A fitted model's guesses for materials that may not exist (not calculations).

Q: What does ML-r²SCAN give for TiIrCuGa (F-43m, No. 216)?
A: The daylight through a 10 nm film is 21 %.

Q: What does ML-r2SCAN+rVV10 give for Ag₂CeK₆Te₄S₄ (C2/m)?
A: The volume is 30 Å³/atom.

Task: estimate the ML-r²SCAN result for Pa<sub>4</sub>NiGa (I422, No. 97).
Answer: plasmonic quality −ε1/ε2 at 633 nm 0.4

Q: What does ML-r2SCAN+rVV10 give for CuCrP<sub>2</sub>S<sub>6</sub> (C2, No. 5)?
A: The vibrational free energy (298 K) is 9 meV/atom.

Q: What does ML-r2SCAN+rVV10 and HSE06 give for Rb<sub>6</sub>CoS<sub>4</sub> (P6<sub>3</sub>mc, No. 186)?
A: The largest longitudinal e is 0.3 C/m².

Q: What does ML-HSE06 give for a vanadium-for-Al substitution in Al<sub>4</sub>SnO<sub>7</sub> (Pmn2<sub>1</sub>, No. 31) (remark: further charges may be stable)?
A: The transition level below conduction band (+1/0) is 3.0 eV.

Q: What does ML-r2SCAN+U give for Ca<sub>6</sub>V<sub>3</sub>Cr<sub>4</sub>P<sub>12</sub>O<sub>45</sub> (P-1, No. 2)?
A: The minimum lattice thermal conductivity is 1.6 W/(m K).

Q: What does ML-r²SCAN give for La<sub>2</sub>RhAl<sub>3</sub> (Cm, No. 8)?
A: The plasmonic quality −ε1/ε2 at 633 nm is 0.1.

Task: estimate the ML-r2SCAN+rVV10 result for Mn2AlGaTe5 (Ccce).
Answer: estimated least direct gap 0.8 eV

Q: What does ML-r2SCAN+U give for MgPtO2 (R-3m)?
A: The bulk over shear modulus is 2.2.

Q: What does ML-r2SCAN and r2SCAN+rVV10 give for MgAl<sub>2</sub>Cl<sub>8</sub> (C2/c, No. 15)?
A: The highest polar longitudinal frequency is 570 cm-1.

Task: estimate the ML-r2SCAN+U result for Hf<sub>3</sub>V<sub>2</sub>Ni<sub>3</sub>AsO<sub>18</sub> (P2<sub>1</sub>/c, No. 14).
Answer: elastic constant (C44) 68 GPa